# Values estimated by a neural network for materials that may not exist

Zr₂Sc₄Ge₃TeS₁₂ (Cmmm, No. 65)
functional: ML-r2SCAN
stiffness coefficient c66: 26.1 GPa

Sm2Lu4S6O3 (Fddd)
functional: ML-r2SCAN and HSE06
highest polar LO phonon frequency: 582 cm-1

MgHgSBr (Pbam, No. 55)
functional: ML-r2SCAN
E_form (SOC): -1.01 eV per atom

CsPuSnCl6 (C2)
functional: ML-r2SCAN+rVV10
electron effective mass for density of states calculations: 19.3 mₑ